Calculated results with some random noise added

Crystal  Case  Functional  Remark  Result
polar orthorhombic HfO2  Ti occupying one Hf site and Al occupying one Hf site side by side  approximate HSE06  Al_Hf–Ti_Hf(-8) may not be converged; some electrons of Al_Hf–Ti_Hf(-8) may be the host's own  (-3/-8) level measured from the valence band maximum 5.67 eV
4H-SiC  P at a site normally held by Si in the first coordination shell of Cl occupying one C site  approximate HSE06  -  charge-neutral pair binding energy 1.72 eV